Machine-learning estimates for possibly hypothetical materials

According to ML-r²SCAN+D3, a-Se₀.₇₅Si₀.₁₉Ge₀.₀₆ (remark: a learned potential made the glass) has a predicted gap without tail states of 1.97 eV.

According to ML-r²SCAN with HSE06's shift, amorphous Ni67Al29Sr4 oxide (remark: a learned potential made the glass; this method failed a lab check) has a predicted Tauc gap of 4.15 eV.

According to ML-GW (G0W0@r²SCAN), LiNi₂GaO₄ (R3m, #160) has a predicted band gap of 3.33 eV.

According to ML-r²SCAN+rVV10, K₂SO₄(001) [Pnma] covered by Li₂CN₂(100) [I4/mmm], coincidence cell 2 (remark: this method failed a lab check) has a work of separation of 0.40 J/m².

According to ML-r²SCAN+rVV10, Li₁₅Mg₄Ir (P4/mmm, #123) has a shear modulus of 8.8 GPa.

At the ML-HSE06 level, LaO₃ (Aea2, #41) shows an electronic permittivity of 3.50.

At the ML-HSE06 level, BaLu₂S₄(201) (Pnma, #62) (from the bulk band edges) shows an ionization potential of 5.85 eV.

According to ML-r²SCAN+rVV10, PbGeTeSe (Pmn2₁, #31) (at 300 K) has an isotopically pure lattice thermal conductivity of 1.18 W/(m K).

At the ML-r2SCAN level, Er₄Fe₂Co₇Ni₃Ge₆ (Im3̄m, #229) shows a shear modulus of 79 GPa.

At the ML-r2SCAN level, LiZn₂TcO₆ (I4/m, #87) shows a bulk modulus of 87 GPa.

At the ML-HSE06 with spin–orbit coupling level, an In₀.₀₆₂₅Ga₀.₉₃₇₅As₀.₆₈₇₅Sb₀.₃₁₂₅/Zn₀.₆₈₇₅Cd₀.₁₈₇₅Mg₀.₁₂₅Se heterostructure grown on GaAs(001) (remark: this method failed a lab check) shows an electron barrier from the first layer into the second of -0.06 eV.

According to ML-r2SCAN, Rb2MnSe3 (Cmcm) has a formation energy of -1.06 eV/atom.